Crystal  Space group  Functional  Formation enthalpy [eV atom⁻¹]
potassium thallium rhodium chloride (K₂TlRhCl₆)  R3̄  ML-r²SCAN+rVV10  -1.52